Estimates, from a fitted model

# ML-estimated volume per atom [Å³]
Cs9Cd4I2Br15: 41
ScCo2Si2: 13.7
HoBNi3: 12.3
Te7INF4: 26
Sb22Ni: 29
RbGeB3S7: 22
Sr2Mg2O2TeS: 21
InCoP2O8: 11.8